Estimated by a model fitted to DFT

Re(0001)/W5Si3(101) interface by ML-r2SCAN+rVV10 (remark: this method has passed no lab check, and failed one on pairs that react) => work of separation W_sep 5 J m⁻²
PaAs2(001)/MnIr(101) interface by ML-r2SCAN+rVV10 => work of separation W_sep 2.7 J m⁻²
P-3m1 Zr5Te6(11-20) on Pbcn V2C(110) by ML-r2SCAN+rVV10 => work of separation W_sep 3 J m⁻²
V(110) on IrO2(101) (rutile structure) by ML-r2SCAN+rVV10 (remark: this method has passed no lab check, and failed one on pairs that react) => work of separation W_sep 6.3 J m⁻²
Fm-3m Au(110) on I41/amd Mo2N(101) by ML-r2SCAN+rVV10 => work of separation W_sep 4.1 J m⁻²
Pm-3m NdZn(110) on Fm-3m Ag(111) by ML-r2SCAN+rVV10 => work of separation W_sep 2.1 J m⁻²
NbO(100)/Ir3Ge7(100) interface by ML-r2SCAN+rVV10 => work of separation W_sep 3.6 J m⁻²
MoP2(111)/PtCoO2(0001) interface by ML-r2SCAN+rVV10 => work of separation W_sep 5 J m⁻²
ZrGe2(010)/Cu3NbS4(100) interface by ML-r2SCAN+rVV10 (remark: this method failed a lab check: work of separation) => work of separation W_sep 1.5 J m⁻²
Pa(101)/rhombohedral Ga2O3(10-11) interface by ML-r2SCAN+rVV10 (remark: this method failed a lab check: work of separation) => work of separation W_sep 4 J m⁻²
CuAl(11-2)/ScSb(100) interface by ML-r2SCAN+rVV10 => work of separation W_sep 1.5 J m⁻²
Ti2AlN(0001)/TiIr3(111) interface by ML-r2SCAN+rVV10 => work of separation W_sep 5.9 J m⁻²
NbIr3(110)/rhombohedral Ga2O3(01-12) interface by ML-r2SCAN+rVV10 (remark: this method failed a lab check: work of separation) => work of separation W_sep 2.5 J m⁻²
Ca(111)/TaSi2(10-10) interface by ML-r2SCAN+rVV10 => work of separation W_sep 2.4 J m⁻²
FePt(100)/Sr2PdO3(001) interface by ML-r2SCAN+rVV10 (remark: this method failed a lab check: work of separation) => work of separation W_sep 1.2 J m⁻²
I4/mcm CoSn2(110) on I4/mmm Sr3Ti2O7(001) by ML-r2SCAN+rVV10 (remark: this method failed a lab check: work of separation) => work of separation W_sep 0.8 J m⁻²